{"formula": "Pb3WO6", "sg": "R3", "case": "at 300 K", "xc": "ML-r2SCAN+U", "frequency at 90% cumulative lattice thermal conductivity [cm⁻¹]": 178}
{"formula": "monoclinic Ho2CrO5 (holmium chromium oxide)", "sg": "#15", "case": "temp. 300 K", "xc": "ML-r2SCAN+U", "frequency at 90% cumulative lattice thermal conductivity [cm⁻¹]": 203}
{"formula": "orthorhombic Ce6ThN8O3", "sg": "#25", "case": "temp. 300 K", "xc": "ML-r2SCAN", "frequency at 90% cumulative lattice thermal conductivity [cm⁻¹]": 172}
{"formula": "monoclinic MgBeSe2 (magnesium beryllium selenide)", "sg": "#8", "case": "temp. 300 K", "xc": "ML-r2SCAN", "frequency at 90% cumulative lattice thermal conductivity [cm⁻¹]": 133}
{"formula": "tetragonal CaAl2Te4 (calcium aluminum telluride)", "sg": "#97", "case": "temp. 300 K", "xc": "ML-r2SCAN+rVV10", "frequency at 90% cumulative lattice thermal conductivity [cm⁻¹]": 174}
{"formula": "rhombohedral La2CoAlO6 (lanthanum cobalt aluminum oxide)", "sg": "#148", "case": "temp. 300 K", "xc": "ML-r2SCAN+U", "frequency at 90% cumulative lattice thermal conductivity [cm⁻¹]": 416}
{"formula": "monoclinic C16H14OS", "sg": "#7", "case": "temp. 300 K", "xc": "ML-r2SCAN", "frequency at 90% cumulative lattice thermal conductivity [cm⁻¹]": 114}
{"formula": "trigonal GaAl2F9 (gallium aluminum fluoride)", "sg": "#150", "case": "temp. 300 K", "xc": "ML-r2SCAN", "frequency at 90% cumulative lattice thermal conductivity [cm⁻¹]": 257}
{"formula": "rhombohedral SrMg(SO4)2", "sg": "#148", "case": "temp. 300 K", "xc": "ML-r2SCAN", "frequency at 90% cumulative lattice thermal conductivity [cm⁻¹]": 229}
{"formula": "Pd2In2O7", "sg": "Fd-3m", "case": "at 300 K", "xc": "ML-r2SCAN", "frequency at 90% cumulative lattice thermal conductivity [cm⁻¹]": 163}
{"formula": "monoclinic Mg2Al2SiAs6", "sg": "#6", "case": "temp. 300 K", "xc": "ML-r2SCAN", "frequency at 90% cumulative lattice thermal conductivity [cm⁻¹]": 105}
{"formula": "cubic K3AlAs4 (potassium aluminum arsenide)", "sg": "#215", "case": "temp. 300 K", "xc": "ML-r2SCAN", "frequency at 90% cumulative lattice thermal conductivity [cm⁻¹]": 104}
{"formula": "monoclinic Ac2NiO4 (actinium nickel oxide)", "sg": "#15", "case": "temp. 300 K", "xc": "ML-r2SCAN+U", "frequency at 90% cumulative lattice thermal conductivity [cm⁻¹]": 274}
{"formula": "monoclinic CaGa2SiO6", "sg": "#15", "case": "temp. 300 K", "xc": "ML-r2SCAN", "frequency at 90% cumulative lattice thermal conductivity [cm⁻¹]": 217}
{"formula": "monoclinic Fe5Te3Se2O20F5", "sg": "#15", "case": "temp. 300 K", "xc": "ML-r2SCAN+U", "frequency at 90% cumulative lattice thermal conductivity [cm⁻¹]": 183}
{"formula": "orthorhombic Al2TeO6", "sg": "#58", "case": "temp. 300 K", "xc": "ML-r2SCAN", "frequency at 90% cumulative lattice thermal conductivity [cm⁻¹]": 223}